Estimated by a model fitted to DFT

At the surrogate r2SCAN+rVV10 level, Pm-3m CoGa(111)/P-3m1 SiTe2(0001) shows a work of separation of 2.1 J/m².

At the surrogate r2SCAN+rVV10 level, R-3m PtCoO2(0001) on I41md NbP(103) shows a work of separation of 5.1 J/m².

At the surrogate r2SCAN+rVV10 level, Pm-3m Ti3InN(111) on P63/mmc V2GaC(0001) shows a work of separation of 5.1 J/m².

At the surrogate r2SCAN+rVV10 level, C2/m Ta2Te3(20-1)/Pm-3n Nb3Au(110) shows a work of separation of 1.7 J/m².

At the surrogate r2SCAN+rVV10 level, R-3m Bi(01-12)/R-3c Ga2O3(10-11) (remark: this method failed a lab check: work of separation) shows a work of separation of 0.7 J/m².

At the surrogate r2SCAN+rVV10 level, Fm-3m Au(100)/Pa-3 PdAs2(100) shows a work of separation of 2 J/m².

At the surrogate r2SCAN+rVV10 level, a Na(110) coating on HfN(110) (remark: this method has passed no lab check, and failed one on pairs that react) shows a work of separation of 1.5 J/m².

At the surrogate r2SCAN+rVV10 level, Fm-3m CaS(100)/Ibam SiS2(110) shows a work of separation of 0.2 J/m².

At the surrogate r2SCAN+rVV10 level, P6_3/mmc Hf2S(0001)/P4/mmm CoPt(101) shows a work of separation of 4.6 J/m².

According to surrogate r2SCAN+rVV10, P-6m2 WC(11-20) on R-3 CaMgC2O6(21-34) (remark: this method failed a lab check: work of separation) has a work of separation of 1.2 J/m².

At the surrogate r2SCAN+rVV10 level, C2/m NbAs2(20-1) on R-3m PtCoO2(01-12) shows a work of separation of 1.9 J/m².

At the surrogate r2SCAN+rVV10 level, Pm-3m TlBr(110)/R-3m BaSiF6(11-20) shows a work of separation of 0.3 J/m².

According to surrogate r2SCAN+rVV10, I4/mmm VNi3(001) on Cmcm Zr3AlN(021) has a work of separation of 4.4 J/m².

According to surrogate r2SCAN+rVV10, I4/m Nb5Te4(110)/Pm-3m LaZn(100) has a work of separation of 1.6 J/m².

At the surrogate r2SCAN+rVV10 level, P-6m2 ZrTe(10-11)/P6_3/mmc Zr2InN(0001) shows a work of separation of 2.8 J/m².

At the surrogate r2SCAN+rVV10 level, R-3m RbSmO2(0001)/Pnnm InS(101) shows a work of separation of 0.4 J/m².